Surrogate-model predictions

## crystalline InGaZnO4, with Ga and Zn ordered in rows, extra K atom between lattice sites next to a single Re atom replacing Ga
ML-estimated HSE06 results
pair binding energy (Re_Ga(+2) + K_i(+1) → Re_Ga–K_i(+3)): -0.62 eV